1. NiPd2Hf in #139: ML-r2SCAN meta-GGA bulk modulus 195 GPa
2. Ni9Ga2Zn4Ge3 in #221: ML-r2SCAN meta-GGA bulk modulus 170 GPa
3. YCr2Ga5O12 in P1: ML-r2SCAN+U bulk modulus 185 GPa
4. Ir7Mn2Pt3 in Cmmm: ML-r2SCAN meta-GGA bulk modulus 285 GPa
5. Co2V2Ta4PrGe4 in #166: ML-r2SCAN meta-GGA bulk modulus 167 GPa
6. LiNaCsSb in #11: ML-r2SCAN+rVV10 bulk modulus 15.7 GPa
7. GaBe2LiTe4 in #121: ML-r2SCAN meta-GGA bulk modulus 44.7 GPa
8. YGdH2O2 in #115: ML-r2SCAN meta-GGA bulk modulus 128 GPa